Estimates for ideal, clean interfaces

According to estimated r2SCAN+rVV10, the B2 TiRe(100)/cubic LaPt2(111) interface has a work of separation of 3.73 J/m².

At the estimated r2SCAN+rVV10 level, Pnma PdGe(101) on Im-3m Ta(110) shows a work of separation of 4.01 J/m².

According to estimated r2SCAN+rVV10, the orthorhombic PtGe2(110)/fcc Al(100) interface has a work of separation of 1.49 J/m².

At the estimated r2SCAN+rVV10 level, the β′-TaRu(110)/cubic Ir(100) interface shows a work of separation of 7.04 J/m².

According to estimated r2SCAN+rVV10, P6/mmm YGa2(11-20) on P4/nmm LaOF(100) (remark: this method failed a lab check: work of separation) has a work of separation of 1.02 J/m².

At the estimated r2SCAN+rVV10 level, Al3Sc(111) on a NaCl(110) (rock salt type) substrate (remark: this method failed a lab check: a work of adhesion's change between two substrates) shows a work of separation of 0.44 J/m².

According to estimated r2SCAN+rVV10, Pm-3m ScPd3(111) on P-3m1 MgCl2(0001) (remark: this method failed a lab check: work of separation) has a work of separation of 0.37 J/m².

According to estimated r2SCAN+rVV10, the cubic LaTe(100)/fcc Al(110) interface has a work of separation of 1.08 J/m².